amorphous Si0.51La0.23B0.14Ge0.12O1.81 was studied in ML-r2SCAN+rVV10 (remark: a learned potential made the glass), where its energy of formation ΔEf equals -2.95 eV/atom. amorphous La0.43Zr0.42Hf0.15O1.78 was studied in ML-r2SCAN+rVV10 (remark: a learned potential made the glass), where its energy of formation ΔEf equals -3.74 eV/atom. Within ML-r2SCAN, Ni0.54W0.46 glass (remark: a learned potential made the glass) is found to have an energy of formation ΔEf of 0.20 eV/atom. Within ML-r2SCAN+rVV10, amorphous Zr50La46Ta4 oxide (remark: a learned potential made the glass) is found to have an energy of formation ΔEf of -3.71 eV/atom. Within ML-r2SCAN+rVV10, amorphous Al57Si17Y18Mg8 oxynitride with 30% N (remark: a learned potential made the glass) is found to have an energy of formation ΔEf of -2.67 eV/atom. amorphous Si0.44B0.36Ca0.2O1.62 was studied in ML-r2SCAN+rVV10 (remark: a learned potential made the glass), where its energy of formation ΔEf equals -2.91 eV/atom. amorphous Hf0.79H0.16Ni0.05 (ρ = 2.151 g/cm³) was studied in ML-r2SCAN+rVV10 (remark: a learned potential made the glass), where its energy of formation ΔEf equals -0.04 eV/atom. Within ML-r2SCAN+rVV10, amorphous C0.65B0.25N0.1 (ρ = 2.769 g/cm³) (remark: a learned potential made the glass) is found to have an energy of formation ΔEf of 0.30 eV/atom. amorphous B45Ba33Zr14Ca8 oxynitride with 26% N was studied in ML-r2SCAN+rVV10 (remark: a learned potential made the glass), where its energy of formation ΔEf equals -2.57 eV/atom. Within ML-r2SCAN+rVV10, amorphous Se0.86Al0.14 (remark: a learned potential made the glass) is found to have an energy of formation ΔEf of -0.19 eV/atom. amorphous Ga0.8Ti0.2O1.6 was studied in ML-r2SCAN+rVV10 (remark: a learned potential made the glass), where its energy of formation ΔEf equals -2.29 eV/atom. amorphous La57H35N8 at 1.900 g/cm³ was studied in ML-r2SCAN+rVV10 (remark: a learned potential made the glass), where its energy of formation ΔEf equals -0.61 eV/atom.